# Machine-learning estimates for materials that may not exist (not simulated directly)

orthorhombic NaMnTlIBr₃ in Pmm2, No. 25 by ML-r2SCAN+U+rVV10 shifted to the HSE06 gap => direct absorption coefficient at 589 nm 0 per μm
tetragonal SrLa₄Se₅ in I4/m, No. 87 by ML-r2SCAN+rVV10 => position of the reflectivity dip 451 nm
SrMn2Nb2Bi3O12 in P-1 by ML-r2SCAN+U => maximum spin moment within an atomic sphere 4.2 Bohr magnetons
In(101)/corundum-type Al₂O₃(01−12) by ML-r2SCAN+rVV10 => interfacial separation 2.5 Å
orthorhombic BiSbSe₃ in Pnma, No. 62 by ML-r2SCAN+rVV10 => vibrational Helmholtz free energy at 200 K -19 meV/atom
monoclinic NiTi₂O₂(PO₄)₂ in P2₁/c, No. 14, for T = 300 K by ML-r2SCAN+U => specific-heat-weighted anharmonic phonon linewidth in percent of frequency 1.6
cubic H₁₁C₃Se₃N₁₃O₄ in F-43m, No. 216 by ML-r2SCAN+rVV10 shifted to the HSE06 gap => ideal solar cell efficiency η (thickness L = 0.5 μm, direct absorption) 0 %
orthorhombic Fr₂PbO₂ in P2₁2₁2₁, No. 19 by ML-DFT (r2SCAN) => polaron binding energy for electrons 115 meV